Output of a DFT surrogate for possibly hypothetical materials (not simulated directly).

Crystal	Functional	Remark	E_v(InAs) - E_v(Al0.75Ga0.25As0.0625Sb0.9375) [eV]
InAs/Al0.75Ga0.25As0.0625Sb0.9375 heterojunction grown on GaSb(110)	ML-HSE06 + spin-orbit coupling	this method failed a lab check	-0.29